Estimated by a model fitted to DFT

Q: What does surrogate HSE06 give for a nearest-neighbor pair of platinum on the silicon site and gallium substituting for silicon in 3C-SiC (F-43m) (remark: shallow levels aren't counted)?
A: The +1/0 thermodynamic level below the CBM is 1.84 eV.

Task: estimate the surrogate r2SCAN result for Pd in interstitial configuration in charge state 0 in GaSb (zinc-blende).
Answer: long-range migration barrier 0.32 eV

Task: estimate the ML-estimated HSE06 result for substitutional Ga on the S site paired with C at an interstitial site at nearest-neighbour distance in bulk 2H-MoS2.
Answer: binding energy (positive if they attract) (Ga_S(-1) + C_i(0) → Ga_S–C_i(-1)) 1.18 eV

Q: What does ML-predicted HSE06 give for a Cu atom at an interstitial site beside Sr replacing a Hf atom in HfO2 (Pca21)?
A: The energy gain upon Sr_Hf(-2) + Cu_i(-1) → Sr_Hf–Cu_i(-3) is 0.28 eV.

Task: estimate the ML-HSE06 result for the Be_Si-Ge_Si pair in alpha-quartz SiO2.
Answer: binding energy for Be_Si(-1) + Ge_Si(0) → Be_Si–Ge_Si(-1) 0.15 eV

Q: What does estimated HSE06 give for the Be_Ga substitutional defect and an interstitial O atom on neighbouring sites in β-Ga2O3 (C2/m)?
A: The binding energy evaluated at the conduction band's bottom is -0.6 eV.

Task: estimate the ML-predicted HSE06 result for a complex of substitutional silicon on the aluminum sublattice and a manganese interstitial in wurtzite AlN (P63mc) (remark: shallow levels aren't counted).
Answer: +2/+1 ionization level above the VBM 2.58 eV

Q: What does estimated HSE06 give for Fe substituting for Ga next to a missing Ga atom in zinc-blende GaP (F-43m)?
A: The binding energy of the +1 complex is 0.4 eV.